ZrNbPt2Ge4 in R3m was studied in ML-DFT (r2SCAN), where its shear modulus equals 56 GPa.
Within ML-r²SCAN+rVV10, monoclinic Cs3 Se4 Ta1 in C2/c, #15 is found to have an electron effective mass of 2.10 m_e.